1. Sb(0001)/Al-terminated 211 MAX-type Nb2AlC(0001): ML-r2SCAN+rVV10 (remark: this method failed a lab check) separation work 1.08 J/m^2